A fitted model's guesses for possibly hypothetical materials (not simulated directly).

Formula	Symmetry	Method	CBM effective mass [m₀]
cubic LiCu3HfTe4	P-43m	ML-r²SCAN	1.02
orthorhombic BaSrCa2S4	Imma	ML-HSE06 with spin-orbit coupling where it matters, over all directions	0.44
triclinic Mn3CrO6	P1	ML-r²SCAN+U	2.42
hexagonal Cs3V2Br9	P63/mmc	ML-r²SCAN+U+rVV10	10.5
orthorhombic GaBS2F14	Pnma	ML-r²SCAN+rVV10	6.7
monoclinic Li2RhSI2Br	Cm	ML-r²SCAN+rVV10	0.75
monoclinic Na2NpTe3	C2/m	ML-r²SCAN+rVV10	10.8
hexagonal Rb3KU2Se6	P63/m	ML-r²SCAN+rVV10	9.5